Output of a DFT surrogate for real and hypothetical materials.

ML-r2SCAN, quasi-harmonic to first order gives Sr3CdS4 (I-42m, No. 121) a direction-averaged linear expansion coefficient α_L(300 K) computed with the r2SCAN functional of 6 10⁻⁶/K.